Formula & Symmetry & Method & Average interband dielectric loss factor ε″ over the 800–2500 nm band \\
\hline
Cu$_2$OS & I$\bar{4}$2d & ML-r²SCAN & 21.2 \\